These calculated values have been blurred a little, so none is exact

Compound  Space group  Case  Functional  Complex binding energy ((Cl_O-F_O)⁺² formed from Cl_O⁺¹ + F_O⁺¹, isolated defects minus complex) [eV]
monoclinic ZrO2  P21/c  Cl on O's site next to F on O's site  approximate HSE06 hybrid DFT  0.46